Estimated by a model fitted to DFT

We ran ML-r2SCAN+rVV10 on TiSi2 (001) (Fddd)/orthorhombic CaBr2 (100) (remark: this method failed a lab check: work of separation) and found that its interfacial work of separation is 0.58 J/m2. When hexagonal ZrB2 (10-11)/rutile RuO2 (100) is calculated with ML-r2SCAN+rVV10, the interfacial work of separation is 4.28 J/m2. We ran ML-r2SCAN+rVV10 on tetragonal LaOF (001)/trigonal La2O3 (0001) and found that its interfacial work of separation is 1.15 J/m2. When cubic Fe (110)/tetragonal Sn (101) is calculated with ML-r2SCAN+rVV10, the interfacial work of separation is 2.86 J/m2. When Sr(111) on Ti2N(101) (anti-rutile structure) is calculated with ML-r2SCAN+rVV10 (remark: this method has passed no lab check, and failed one on pairs that react), the interfacial work of separation is 1.48 J/m2. When Na (110) on spinel-type ZnAl2O4 (001) is calculated with ML-r2SCAN+rVV10 (remark: this method failed a lab check: a work of adhesion's change between two substrates), the interfacial work of separation is 1.14 J/m2. We ran ML-r2SCAN+rVV10 on bcc Nb (100)/trigonal Er2O2Se (01-11) (remark: this method failed a lab check: work of separation) and found that its interfacial work of separation is 1.78 J/m2. When Ru (0001) on rhenium diboride-type ReB2 (10−10) is calculated with ML-r2SCAN+rVV10 (remark: this method has passed no lab check, and failed one on pairs that react), the interfacial work of separation is 5.26 J/m2. When rhombohedral Bi2Se3 (0001)/tetragonal BiOF (001) is calculated with ML-r2SCAN+rVV10, the interfacial work of separation is 0.3 J/m2. We ran ML-r2SCAN+rVV10 on tetragonal Ti5Se4 (110)/hexagonal LiPd (10-10) and found that its interfacial work of separation is 1.92 J/m2. When Sc(0001) on VC(110) (rock salt structure) is calculated with ML-r2SCAN+rVV10 (remark: this method has passed no lab check, and failed one on pairs that react), the interfacial work of separation is 5.29 J/m2. When Pnma PdGe(011) on P4/nmm ZrSiSe(001) is calculated with ML-r2SCAN+rVV10, the interfacial work of separation is 0.57 J/m2.